Estimates, from a fitted model

# ML-estimated static dielectric constant; ML-estimated coefficient of linear thermal expansion [ppm/K]
Sr5Sb3NbO15 20, 10
MgPb3Sb2O9 47, 10
Li2V4Te2MoO18 21, 15
CsGdPdO3 13, 13
Sr4GdB3O10 11, 9
Sr2CoPt2O7 11, 11
La2ZrCuO6 25, 10
EuCrS3 17, 11
Gd2Pd4O11 15, 7.7
SmCrO2.7S0.3 19, 9
SrCaP2O7 8, 12
Ge2F2O 13, 22
CaNb2O9Sr3 (P-3m1) 38, 10
Rb3N 8, 40
Zr3MoO8 28, 8
GdCa2TaO6 27, 9
Ba1.92Nd0.04Ce0.04Co0.7Mg0.3Ge2O7 (P-421m) 9, 10
CoTa1.98Si0.02S6 25, 13
Zn4NdGa3O10 11, 5.8
LiMg0.88Zn0.12PO4 7.2, 12
Sr0.96Mn0.04Se 10, 14
CaBiO(SeO4) 14, 15
Al1.2ZnFe0.8O4 (Fd-3m) 12, 7.6
BaAu2(SO4)4 5.4, 21
Rb2BaO2 16, 21
Ba3MgOsO6 15, 11
Ba0.95Ca0.05SnO3 20, 9
ZnFeNO 15, 7.5
LiFeC 15, 14
YTaN2O (C2/m) 78, 8
Hf3Ti2(PbO3)5 280, 6.3
VAu3Te0.03S3.97 9, 13